Estimated by a model fitted to DFT

compound & symmetry & system & functional & result \\
\hline
θ-Al2O3 & C2/m & Ag on Al's site next to F on O's site & ML-predicted HSE06 & energy released by the reaction Ag_Al(-1) + F_O(+1) → Ag_Al–F_O(0) 1.34 eV \\
zinc-blende InP & - & Mo on In's site next to Si on In's site & ML-predicted HSE06 & binding energy of the neutral pair 0.32 eV \\
2H-MoS2 & - & As_Mo-V_Mo complex & surrogate HSE06 & binding energy of the -3 complex -0.08 eV \\
α-quartz SiO2 & - & 1NN complex of substitutional C on the O site with the Sb_Si substitutional defect & estimated HSE06 & binding energy associated with C_O(+1) + Sb_Si(+1) → C_O–Sb_Si(+2) 0.97 eV \\
wurtzite AlN & P63mc & Ca on the Al sublattice adjacent to Ga substituting for N & ML-HSE06 & binding energy of the -3 complex -1 eV \\
4H-SiC & - & 1NN complex of B substituting for Si with Zn substituting for C & surrogate HSE06 & binding energy (positive if they attract) (B_Si(-1) + Zn_C(+1) → B_Si–Zn_C(0)) 2.06 eV \\
HfZrO4 & Pc & Si-on-Hf substitution next to an extra Li atom between lattice sites, an ordered alloy & ML-predicted HSE06 & complex binding energy, Si_Hf(-2) + Li_i(+1) → Si_Hf–Li_i(-1) 1.18 eV \\
BN & F-43m & Zn_B-V_N complex & surrogate HSE06 & complex binding energy with E_F at the valence band's top 3.19 eV \\
In0.5Ga0.5As, with In and Ga in alternate (001) planes (the real alloy is mostly random) & - & nearest-neighbor pair of a K_i interstitial and interstitial carbon & surrogate HSE06 & neutral-state association energy 0.42 eV \\
zinc-blende SiGe & F-43m & nearest-neighbour pair of substitutional S on the Ge site and P occupying one Si site, an ordered alloy & ML-HSE06 & binding energy for all-neutral constituents 1.12 eV \\
polar orthorhombic HfO2 & - & nearest-neighbor pair of a Sr_Hf substitution and As on the O site & ML-HSE06 & binding energy (positive if they attract) (As_O(-1) + Sr_Hf(-2) → As_O–Sr_Hf(-3)) -0.28 eV \\
bixbyite In2O3 & - & Cl_O-Zr_In pair & ML-predicted HSE06 & binding energy (positive if they attract) (Cl_O(+1) + Zr_In(+1) → Cl_O–Zr_In(+2)) -0.59 eV \\